Estimates from a network trained on simulations for materials that may not exist (not simulated directly)

Ag2YAlSi4O12 (space group C2), neutral O vacancy, O-rich by ML-HSE06 => E_f 4.86 eV